Surrogate-model predictions

{"compound": "rhombohedral LaAlO3", "system": "nearest-neighbor pair of oxygen replacing an aluminum atom and sodium in place of one aluminum atom", "method": "estimated HSE06", "remark": "shallow levels aren't counted", "thermodynamic -1/-2 level above the valence band [eV]": 3.14}
{"compound": "CuAu-I ordered InGaAs2", "space_group": "P-4m2", "system": "1NN complex of Fe at a site normally held by Ga with Li occupying one In site, an ordered alloy", "method": "ML-estimated HSE06", "remark": "shallow levels aren't counted", "0/-1 ionization level above the VBM [eV]": 0.09}
{"compound": "monoclinic HfO2", "space_group": "P21/c", "system": "interstitial K atom directly beside the Hf vacancy", "method": "ML-estimated HSE06", "remark": "shallow levels aren't counted", "thermodynamic 0/-1 level above the valence band [eV]": 1.56}
{"compound": "zinc-blende GaAs", "system": "As substituting for Ga as a nearest neighbour of one Be atom in place of a host Ga atom", "method": "surrogate HSE06", "remark": "shallow levels aren't counted", "+1/0 ionization level above the VBM [eV]": 0.71}